Within ML-r²SCAN+rVV10 with HSE06 band edges, R-3m KPrS2(10-14) on P63/mmc MoSe2(0001) (remark: 4f levels left out) is found to have a valence band offset of KPrS2 with respect to MoSe2 of -0.20 eV. Within ML-G0W0 with spin-orbit coupling, LaNbO4 in P2/c is found to have a predicted bandgap energy of 5.49 eV. Within ML-r²SCAN+rVV10, In6Ga6Ni3Bi2S24 in P1 (at 300 K) is found to have a k_L (no isotope scattering) of 1.27 W/(m K). Within ML-DFT-r2SCAN, ScPtCuAu in I-4m2 is found to have a predicted bandgap energy of 0.00 eV. Within ML-DFT-r2SCAN, RbCa7W7ReO32 in P-4 is found to have an electron band mass of 10.8 m₀. Within ML-DFT-r2SCAN, RuAl3 in I4/mmm is found to have a predicted bandgap energy of 0.00 eV. Within ML-r²SCAN+rVV10, BL MnBr2 (remark: this method failed a lab check) is found to have a W_sep of 0.195 J/m2. Within ML-r²SCAN with HSE06 band edges, a film of V5Si3 on AlP (001) (remark: this method failed a lab check) is found to have an n-type Schottky barrier height of 0.66 eV.